Estimates, from a fitted model

For each compound: ML-estimated band gap E_g [eV]; ML-estimated polycrystalline shear modulus [GPa]; ML-estimated Debye temperature [K]; ML-estimated static dielectric constant; ML-estimated high-frequency dielectric constant
Mo<sub>0.93</sub>Nb<sub>0.07</sub>S<sub>2</sub> | 1.8 39.1 313 12.8 13
CsEu<sub>0.75</sub>Ca<sub>0.25</sub>Br<sub>3</sub> | 3.0 8.6 138 6.7 2.8
GeS<sub>0.7</sub>Te<sub>0.3</sub> | 1.0 18.0 229 38.8 18
Sn<sub>3</sub>In<sub>4</sub>S<sub>9</sub> (Pnma, no. 62) | 1.5 21.3 229 32.2 9
Ba<sub>1.5</sub>Mg<sub>0.5</sub>RbSbS<sub>5</sub> | 2.5 14.9 204 11.0 4.6
GdV<sub>2</sub>Fe<sub>0.05</sub>Bi<sub>0.95</sub>O<sub>8</sub> | 2.5 38.7 344 20.9 4.8
SmTe<sub>2</sub>H<sub>5</sub>O<sub>8</sub> | 4.2 19.5 285 10.2 3.5
Cs<sub>2</sub>Nd<sub>5</sub>FeS<sub>4</sub>O<sub>22</sub> | 3.0 33.2 344 10.5 3.1
RbTiSi<sub>2</sub>Ag<sub>7</sub>O<sub>10</sub> | 2.3 22.0 258 11.0 4.1
Cd0.8Ga2.1Ag0.1Te3.95Pd0.05 | 1.3 17.4 191 12.3 9
Li<sub>2</sub>SrPtO<sub>4</sub> | 2.1 46.3 380 10.7 4.2
ZnSe<sub>0.9</sub>Te<sub>0.1</sub> | 2.4 28.4 270 9.3 6.1
SrGaGeH | 0.76 39.4 334 19.0 13
ordered TlIn<sub>0.5</sub>Al<sub>0.5</sub>Se<sub>2</sub> | 1.6 15.1 161 23.9 7.8
Ba<sub>0.1</sub>Sr<sub>2.9</sub>ReO<sub>5</sub>Br<sub>2</sub> | 1.8 24.5 249 9.0 3.5
BaSr2TeO6 | 4.1 47.6 373 14.4 3.5